Machine-learning estimates, not calculations

[surrogate HSE06] SiC [F-43m], substitutional Zr on the C sublattice diffusing with a C vacancy [+4], 3C: long-range migration barrier = 5.76 eV
[estimated HSE06] baddeleyite-type HfO2, single P atom replacing O and interstitial Cu side by side: binding energy evaluated at the host's own trapped hole's level = -3.37 eV